1. amorphous Al2O3–GeO2–Ga2O3 (63 mol% Al2O3, 31.9 mol% GeO2, 5 mol% Ga2O3): ML-r²SCAN+rVV10 (remark: a learned potential made the glass) Young's modulus (Y) 144 GPa
2. barium iron tantalate [Fm-3m, cubic], interstitial H atom (H_i): ML-r²SCAN with HSE06 band edges (remark: further charges may be stable) (1+/0) charge transition level above the VBM 3.33 eV
3. Bi2Cd2TaScO9 [P21/c, monoclinic]: ML-DFT-r2SCAN conduction-band effective mass 0.71 m_0
4. loellingite FeAs2(010) on a rhombohedral Sr2NI(0001) substrate: ML-r²SCAN+rVV10 (remark: this method failed a lab check) interface separation energy 0.27 J/m^2